Estimates, from a fitted model

For each compound: ML-estimated fundamental band gap [eV]; ML-estimated volume per atom V₀ [Å³]; ML-estimated formation energy [eV/atom]; ML-estimated static dielectric constant; ML-estimated melting temperature [kelvins]
NaBaPS4 is 3.9, 25, -1.36, 9.4, 1143
YWN3 is 2.0, 14.3, -1.06, 18.8, 1886
CoAl2S4 is 2.0, 18.2, -1.15, 10.6, 1499
ScInSe3 is 1.5, 26, -1.25, 15.1, 1313
Sr3Sn0.6Sb2.4Se8 is 1.0, 28, -1.10, 38.0, 1071
Ni0.94Zn0.06O is 3.9, 9.2, -1.27, 12.0, 2027
Ba2Ca2Tm4SnO12 is 4.9, 14.5, -3.43, 18.7, 2248
GaNaI4O12 is 4.2, 14.9, -0.74, 10.3, 741
Sr2MnRu2PtO9 is 0.64, 12.3, -1.86, 15.5, 1525
Sn0.9Ge0.1Se is 0.8, 27, -0.43, 40.2, 931
Hg3Dy2(SeCl4)2 is 3.3, 28, -1.51, 11.9, 823
EuAg2LaSe4 is 1.3, 25, -1.39, 18.0, 1397
HoYbSe3 (Cmcm, #63) is 1.4, 25, -2.02, 17.4, 1737
Cs3Sb0.44Bi1.56Cl9 is 2.9, 33, -1.61, 11.1, 930
LiSnSb0.96P0.04 is 0.36, 25, -0.32, 27.5, 766
PSn3S0.05O3.95F3 is 4.2, 17.4, -2.15, 16.7, 723